ML estimates for materials that may not exist:

Calculations on C₈H₅ClO₃ (space group C2/c, #15) with ML-r2SCAN+rVV10 yield a mean electron mass of 5.3 m_e.